Formula, Theory, Remark, Density [g/cm³]
Zr₀.₉₂Al₀.₀₈O₁.₉₆ glass, ML-r2SCAN+rVV10, a learned potential made the glass, 5.38
B₀.₈₂Si₀.₁₈O₁.₅₉ glass, ML-r2SCAN+rVV10, a learned potential made the glass, 2.05
amorphous Sb23Ge10Se54Te13, ML-r2SCAN+rVV10, a learned potential made the glass, 4.98
amorphous Zn78P13Fe9 oxide, ML-r2SCAN+rVV10, a learned potential made the glass, 5.01
amorphous Ni38Fe33Si16Cr13, ML-r2SCAN meta-GGA, a learned potential made the glass, 7.40
glassy Mn₂₄Sc₇₆, ML-r2SCAN meta-GGA, a learned potential made the glass, 3.55
glassy Al₈₃B₁₁Co₆, ML-r2SCAN meta-GGA, a learned potential made the glass, 3.47
amorphous Co78Si13B9, ML-r2SCAN meta-GGA, a learned potential made the glass, 8.06
"TiO₂-Ta₂O₅-Nb₂O₅ glass (13.2 mol% Ta₂O₅ and 12.6 mol% Nb₂O₅, balance TiO₂)", ML-r2SCAN+rVV10, a learned potential made the glass, 5.01
Hf₀.₄₈Ge₀.₃₄Si₀.₁₈O₂ glass, ML-r2SCAN+rVV10, a learned potential made the glass, 6.14
Ti₀.₇₂Hf₀.₂₈O₂ glass, ML-r2SCAN+rVV10, a learned potential made the glass, 5.61
amorphous Fe38B36P26, ML-r2SCAN meta-GGA, a learned potential made the glass, 5.62
"Ta₂O₅-TiO₂-PbO glass (31.2 mol% TiO₂ and 12.5 mol% PbO, balance Ta₂O₅)", ML-r2SCAN+rVV10, a learned potential made the glass, 7.07
glassy Al₁₂B₆Zr₈₂, ML-r2SCAN meta-GGA, a learned potential made the glass, 6.09
Si₀.₄₃Hf₀.₃₇Te₀.₂OxNy glass (N/(N+O) = 0.25), ML-r2SCAN+rVV10, a learned potential made the glass, 5.78
Hf₀.₄₄Sc₀.₃₂Zr₀.₂₄OxNy glass (N/(N+O) = 0.45), ML-r2SCAN+rVV10, a learned potential made the glass, 7.11
Bi₄₃Se₃₁Te₂₆ glass, ML-r2SCAN+rVV10, a learned potential made the glass, 6.69
"SrO-Nb₂O₅-ZnO glass (23.6 mol% ZnO and 12.4 mol% Nb₂O₅, balance SrO)", ML-r2SCAN+rVV10, a learned potential made the glass, 4.75
"SiO₂-HfO₂-Ta₂O₅ glass (30.9 mol% HfO₂ and 10.5 mol% Ta₂O₅, balance SiO₂)", ML-r2SCAN+rVV10, a learned potential made the glass, 5.00
In₀.₄₆Ga₀.₃Sn₀.₂₄O₁.₆₂ glass, ML-r2SCAN+rVV10, a learned potential made the glass, 6.40
Ge₂₅S₅₈Te₁₇ glass, ML-r2SCAN+rVV10, a learned potential made the glass, 3.27
amorphous Nb54Al26La20 oxide, ML-r2SCAN+rVV10, a learned potential made the glass, 4.73
Hf₀.₅₆Si₀.₃₉Al₀.₀₅OxNy glass (N/(N+O) = 0.43), ML-r2SCAN+rVV10, a learned potential made the glass, 7.06
amorphous Co65B35 oxynitride with 45% N, ML-r2SCAN+rVV10, a learned potential made the glass, 4.27
Ge₁₉S₈Sb₁₉Te₅₄ glass, ML-r2SCAN+rVV10, a learned potential made the glass, 5.42
Mg₁₆Si₁₁Sn₁₉Te₅₄ glass, ML-r2SCAN+rVV10, a learned potential made the glass, 4.98
amorphous Zr15Se46S29Te10, ML-r2SCAN+rVV10, a learned potential made the glass, 4.13
amorphous Ge65Zr26Hf4Bi5 oxide, ML-r2SCAN+rVV10, a learned potential made the glass, 4.73
Y₀.₅₈Sc₀.₄₂O₁.₅ glass, ML-r2SCAN+rVV10, a learned potential made the glass, 4.65
glassy Co₄₀Fe₄₂La₈Ti₁₀, ML-r2SCAN meta-GGA, a learned potential made the glass, 7.49
amorphous Sn71Ba20B9 oxide, ML-r2SCAN+rVV10, a learned potential made the glass, 5.92
amorphous Ga11Sb11Te63Se15, ML-r2SCAN+rVV10, a learned potential made the glass, 5.54